Output of a DFT surrogate for possibly hypothetical materials (not simulated directly):

HoCr4Al8 [I4/mmm, No. 139]; ML-r2SCAN; opaque-surface solar absorptance α_sol: 45.0 %
YAlCrInO6 [P2_1/m, No. 11]; ML-r2SCAN; c-axis hole mass mh,c: 5.5 m_e
Y2ZrAs3 [I4/mmm, No. 139]; ML-r2SCAN; density of states at the Fermi energy including spin-orbit interaction: 0.276 per eV per atom
V4C2SbS [P-6m2]; ML-r2SCAN; logarithmic derivative of the magnetic moment with respect to volume: 7.12
Pd8Zn2Al [C2/m, No. 12]; ML-r2SCAN; universal elastic anisotropy index: 1.79
Cs2IrBrCl5 [I4mm, No. 107]; ML-r2SCAN+rVV10; atomization energy per atom: 3.41 eV per atom
Cu5Co13O24 [I-4m2, No. 119]; ML-r2SCAN+U shifted to the HSE06 gap; Abbe number: 8.3
Ti2Rh5Ir [Amm2, No. 38]; ML-r2SCAN; optical absorption per unit volume of a small spherical particle in water between 700 and 1350 nm: 3.45 μm²/μm³
TiVGeAu3 [P3_112, No. 151]; ML-r2SCAN; V/N: 17.0 Å^3/atom
Rb3Nb2S11 [P2_1/c, No. 14]; ML-r2SCAN+rVV10 shifted to the HSE06 gap; long-wavelength refractive index: 2.31
BiCdO3 [R3, No. 146]; ML-r2SCAN+U and HSE06; maximum k_t²: 4.69 %
Sr6Mg4V5N15 [C2, No. 5]; ML-r2SCAN + SOC; r2SCAN gap with SOC: 1.94 eV